Estimates, from a fitted model

# ML-estimated high-frequency permittivity; ML-estimated polycrystalline bulk modulus [gigapascals]; ML-estimated band gap [electron-volts]; ML-estimated thermal conductivity [W m⁻¹ K⁻¹]; ML-estimated mean atomic volume [Å³]
B2MnCoO6 [P2_1/c, No. 14] = 4.55, 150, 1.92, 6.6, 8.88
Li2S4O13 = 2.33, 21, 7.95, 2.1, 12.98
Cu2ZnSnS0.62Se3.38 = 8.7, 63, 1.10, 2.3, 22.5
C0.7Na0.3F = 1.91, 16, 4.82, 2.0, 13.08
HoMg6P5 = 8.1, 63, 1.65, 3.1, 20.7
BaLu2Mg0.05Ni0.95O5 = 4.28, 140, 2.27, 2.3, 13.26
Ce3ZrH9O11 = 3.35, 68, 3.36, 1.9, 10.01
Hg0.05Ba0.95I2 = 3.89, 21, 4.74, 0.68, 42.3
RbSbCl4 = 3.32, 13, 3.53, 0.50, 31.5
PbZr0.82Ti0.18O3 [P4mm, No. 99] = 5.5, 100, 3.70, 1.5, 14.17
Cl4Sn = 2.90, 8, 4.64, 1.3, 31.7
Na0.02Tl0.98GaS2 = 6.4, 34, 2.75, 0.9, 24.2
Dy2Ge2S7 = 5.9, 52, 2.58, 1.4, 23.0
SiCd2 = 17.5, 63, 0.51, 7.4, 21.9
Nd3ScFeS7 = 7.1, 74, 1.02, 1.1, 21.3
Eu2V8Ge2S19 = 10.5, 73, 0.49, 1.6, 18.65
PbSe0.24S0.76 = 18.7, 53, 0.35, 1.5, 26.7
SiH4 = 2.37, 3.5, 9.61, 6.9, 13.79
PO2 = 2.61, 25, 6.58, 5.0, 13.53
FeSi3Ag2S8 [Fd-3m, No. 227] = 5.8, 45, 1.80, 1.0, 20.5
PbZr0.77Ti0.23O3 = 5.6, 110, 3.69, 1.3, 14.05
As0.2P0.8 = 11.1, 30, 0.28, 11, 20.0
Gd2Ta2SnB4O15 = 3.96, 140, 4.19, 2.1, 11.64
YDyO3 = 3.79, 150, 5.65, 3.7, 14.35
Pr4Ge3O12 = 3.79, 130, 4.78, 2.6, 13.86
Pb2SnS6 = 8.9, 40, 1.28, 1.3, 23.7
SnC [P6_3mc, No. 186] = 8.7, 140, 1.64, 150, 15.84
ZnEu2Te3 [P-3m1] = 7.9, 35, 1.68, 1.1, 32.3
Ba2Fe12Ni2O22 = 5.2, 150, 1.86, 4.6, 11.73
Tb2Te3 = 11.7, 54, 0.76, 1.1, 30.9
Al4GeO8 = 2.98, 190, 6.71, 10, 9.90
Ag0.5Na0.5F [Fm-3m] = 2.35, 56, 4.22, 2.1, 13.83